Estimated by a model fitted to DFT

[ML-estimated r2SCAN+rVV10] CaAg(111) grown on NiAs(10-11): ideal work of separation (W_sep) = 2.1 J m⁻²
[ML-estimated r2SCAN+rVV10] VIr3(111) grown on HoHg(110): ideal work of separation (W_sep) = 3.42 J m⁻²
[ML-estimated r2SCAN+rVV10] CaTiO3(001) grown on rhombohedral LaAlO3(11-20): ideal work of separation (W_sep) = 3.41 J m⁻²
[ML-estimated r2SCAN+rVV10] LaGa2(10-12) grown on BiSe2(100) (remark: this method failed a lab check: work of separation): ideal work of separation (W_sep) = 2.47 J m⁻²
[ML-estimated r2SCAN+rVV10] ZrSi(010) grown on Ni3Si(110): ideal work of separation (W_sep) = 4.12 J m⁻²
[ML-estimated r2SCAN+rVV10] MnIr(112) grown on Bi2Te3(0001) (remark: this method failed a lab check: work of separation): ideal work of separation (W_sep) = 1.61 J m⁻²
[ML-estimated r2SCAN+rVV10] P63/mmc Hf(10-10) on Pm-3m TbHg(110): ideal work of separation (W_sep) = 2.87 J m⁻²
[ML-estimated r2SCAN+rVV10] Fm-3m Cs2TeCl6(110) on F-43m CdS(110): ideal work of separation (W_sep) = 0.17 J m⁻²
[ML-estimated r2SCAN+rVV10] NdCd(110) grown on FePt(100): ideal work of separation (W_sep) = 3.78 J m⁻²
[ML-estimated r2SCAN+rVV10] Pm-3m HfRu(100) on Pm-3m TbHg(100): ideal work of separation (W_sep) = 3.66 J m⁻²
[ML-estimated r2SCAN+rVV10] HfSe2(0001) grown on PbI2(0001) [4H polytype]: ideal work of separation (W_sep) = 0.18 J m⁻²
[ML-estimated r2SCAN+rVV10] Ni3N(0001) grown on CrGeTe3(0001) (remark: this method failed a lab check: work of separation): ideal work of separation (W_sep) = 1.67 J m⁻²
[ML-estimated r2SCAN+rVV10] MnF2(101) grown on TcP3(100): ideal work of separation (W_sep) = 0.7 J m⁻²
[ML-estimated r2SCAN+rVV10] P42/m PdS(001) on Fd-3m Ge(100): ideal work of separation (W_sep) = 1.47 J m⁻²
[ML-estimated r2SCAN+rVV10] BaNb4O6(100) grown on cubic CdS(100) (remark: this method failed a lab check: work of separation): ideal work of separation (W_sep) = 1.81 J m⁻²
[ML-estimated r2SCAN+rVV10] Cd(0001) grown on MgS(100) (remark: this method failed a lab check: work of separation): ideal work of separation (W_sep) = 0.44 J m⁻²